These calculated values have been blurred a little, so none is exact

Q: What does approximate DFT-HSE06 give for a complex of tin at the indium position and lithium at the zinc position (SnIn–LiZn) in InGaZnO4 (P2/m, #10) (ordered alloy phase)?
A: The binding energy (positive if they attract) (Fermi level at the conduction band's bottom) is 0.71 eV.

Task: estimate the approximate DFT-HSE06 result for a complex of tellurium at the arsenic position and copper at the gallium position (TeAs–CuGa) in ZB GaAs.
Answer: binding energy (positive if they attract) (Fermi level at the valence band's top) 1.15 eV

Task: estimate the approximate DFT-HSE06 result for B on Mg's site next to N on O's site in MgO (Fm-3m).
Answer: binding energy (positive if they attract) (B_Mg(-1) + N_O(-1) → B_Mg–N_O(-2)) 1.81 eV

Q: What does approximate DFT-HSE06 give for a complex of fluorine at the carbon position and boron at the silicon position (FC–BSi) in 4H-SiC (P6_3mc, #186)?
A: The binding energy (positive if they attract) (Fermi level at the conduction band's bottom) is 1.55 eV.

Task: estimate the approximate DFT-HSE06 result for a complex of a substitutional tellurium dopant and a substitutional nitrogen dopant (TeSi–NSi) in diamond cubic Si.
Answer: binding energy (positive if they attract) (between neutral defects) 2.72 eV

Task: estimate the approximate DFT-HSE06 result for Ca on La's site next to Mg on Al's site in rhombohedral LaAlO3 (R-3c).
Answer: binding energy (positive if they attract) (Ca_La(0) + Mg_Al(0) → Ca_La–Mg_Al(0)) 0.69 eV

Task: estimate the approximate DFT-HSE06 result for a complex of zirconium at the yttrium position and calcium at the yttrium position (ZrY–CaY) in cubic Y2O3.
Answer: binding energy (positive if they attract) (Ca_Y(-1) + Zr_Y(-1) → Ca_Y–Zr_Y(-2)) -0.24 eV

Q: What does approximate DFT-HSE06 give for a vacancy of C next to a vacancy of C in C (Fd-3m)?
A: The binding energy (positive if they attract) (v_C(0) + v_C(0) → v_C–v_C(0)) is 3.58 eV.

Task: estimate the approximate DFT-HSE06 result for a complex of nitrogen at the oxygen position and nitrogen at the oxygen position (NO–NO) in HfSiO4 (I4_1/amd, #141).
Answer: binding energy (positive if they attract) (N_O(0) + N_O(+1) → N_O–N_O(+1)) 2.31 eV

Q: What does approximate DFT-HSE06 give for F on O's site next to a vacancy of O in anatase TiO2 (I41/amd)?
A: The binding energy (positive if they attract) (Fermi level at the conduction band's bottom) is -0.18 eV.

Q: What does approximate DFT-HSE06 give for a complex of fluorine at an interstitial site and niobium at the zirconium position (F_i–Nb_Zr) in baddeleyite (ZrO2) (remark: Nb_Zr–F_i can rearrange into a lower defect; the host may rearrange around F_i(0); F_i can rearrange into a lower defect)?
A: The binding energy (positive if they attract) (between neutral defects) is 3.18 eV.

Task: estimate the approximate DFT-HSE06 result for a complex of fluorine at an interstitial site and a silicon vacancy (F_i–V_Si) in zinc-blende SiGe (F-43m, #216) (ordered alloy phase) (remark: v_Si–F_i(-1) can rearrange into a lower defect; F_i can rearrange into a lower defect).
Answer: binding energy (positive if they attract) (v_Si(0) + F_i(-1) → v_Si–F_i(-1)) 1.24 eV

Q: What does approximate DFT-HSE06 give for a complex of yttrium at the hafnium position and scandium at the hafnium position (YHf–ScHf) in ferroelectric orthorhombic HfO2?
A: The binding energy (positive if they attract) (Fermi level at mid-gap) is 0.07 eV.

Task: estimate the approximate DFT-HSE06 result for In on Ga's site next to P on N's site in wurtzite GaN (P63mc).
Answer: binding energy (positive if they attract) (In_Ga(0) + P_N(+1) + h⁺ → In_Ga–P_N(+2)) 0.63 eV

Task: estimate the approximate DFT-HSE06 result for Cl on O's site next to Mg on Cu's site in Cu2O (Pn-3m) (remark: Cl_O–Mg_Cu can rearrange into a lower defect).
Answer: binding energy (positive if they attract) (Fermi level at the valence band's top) -0.36 eV

Q: What does approximate DFT-HSE06 give for a complex of silicon at the scandium position and magnesium at the scandium position (SiSc–MgSc) in cubic Sc2O3?
A: The binding energy (positive if they attract) (Mg_Sc(-1) + Si_Sc(-1) → Mg_Sc–Si_Sc(-2)) is -0.3 eV.